Surrogate-model predictions

Task: estimate the ML-estimated HSE06 result for the Re_Ga-V_Zn pair in crystalline InGaZnO4, with Ga and Zn ordered in rows.
Answer: complex binding energy, Re_Ga(+3) + v_Zn(-2) → Re_Ga–v_Zn(+1) 2.58 eV

Task: estimate the estimated HSE06 result for a nearest-neighbor pair of interstitial H and interstitial C in beta-Ga2O3 (space group C2/m).
Answer: E_B (neutral) 0.78 eV

Q: What does ML-HSE06 give for a complex of an In_Si substitution and a Sr atom occupying a Si site in silicon?
A: The binding energy (positive if they attract) (In_Si(-1) + Sr_Si(+1) → In_Si–Sr_Si(0)) is 1.31 eV.

Q: What does ML-estimated HSE06 give for the first-neighbour pair formed by Nb occupying one Cd site and the Li_Cd substitutional defect in cubic CdTe?
A: The binding energy for E_F pinned at mid-gap is 0.3 eV.

Q: What does ML-HSE06 give for Ag on In's site next to Zn on In's site in cubic InP (space group F-43m)?
A: The binding energy (attraction positive) for Ag_In(0) + Zn_In(-1) + h⁺ → Ag_In–Zn_In(0) is 0.29 eV.

Task: estimate the estimated HSE06 result for the 1NN complex of Pd substituting for C with Ga substituting for Si in 4H-SiC.
Answer: binding energy associated with Ga_Si(-1) + Pd_C(0) → Ga_Si–Pd_C(-1) 0.34 eV

Q: What does surrogate HSE06 give for Ti on Hf's site next to interstitial Co in monoclinic HfO2 (space group P21/c)?
A: The binding energy, neutral complex from neutral partners is 1.06 eV.

Task: estimate the surrogate HSE06 result for the B_Ga-Sc_Ga pair in cubic GaAs.
Answer: E_B (neutral) 0.06 eV

Q: What does estimated HSE06 give for a nearest-neighbor pair of a Cl atom at an interstitial site and a C_O substitution in MgO (space group Fm-3m)?
A: The binding energy, neutral complex from neutral partners is 2.17 eV.

Q: What does ML-estimated HSE06 give for the Sr-on-Hf substitution as a nearest neighbour of the Cd-on-Zr substitution in Hf0.5Zr0.5O2 in hafnia's polar orthorhombic form, with Hf and Zr in alternate (001) planes?
A: The charge-conserving binding energy for Cd_Zr(0) + Sr_Hf(+2) → Cd_Zr–Sr_Hf(+2) is 0.71 eV.

Task: estimate the ML-estimated HSE06 result for substitutional Si on the Al sublattice paired with Ta replacing an Al atom in theta-Al2O3 (space group C2/m).
Answer: binding energy (positive if they attract) (Si_Al(0) + Ta_Al(0) → Si_Al–Ta_Al(0)) 0.88 eV

Q: What does ML-predicted HSE06 give for C in place of one Al atom paired with interstitial H in wurtzite AlN?
A: The defect-pair binding energy for C_Al(-3) + H_i(-1) → C_Al–H_i(-4) is 0.73 eV.

Q: What does surrogate HSE06 give for a nearest-neighbor pair of interstitial Mn and Ta replacing a B atom in bulk hexagonal BN?
A: The binding energy (positive if they attract) (Ta_B(0) + Mn_i(+1) → Ta_B–Mn_i(+1)) is 1.78 eV.

Q: What does estimated HSE06 give for the first-neighbour pair formed by interstitial F and one Sr atom in place of a host In atom in bixbyite In2O3?
A: The binding energy, neutral complex from neutral partners is 0.87 eV.

Q: What does estimated HSE06 give for the nearest-neighbour configuration of S at a site normally held by O and substitutional Fe on the Si site in α-quartz SiO2 (space group P3221)?
A: The binding energy (attraction positive) for Fe_Si(-1) + S_O(0) → Fe_Si–S_O(-1) is 0.51 eV.

Q: What does estimated HSE06 give for Si on Sn's site next to a vacancy of Sn in alpha-SnO (space group P4/nmm)?
A: The binding energy for E_F pinned at the conduction band's bottom is 0.19 eV.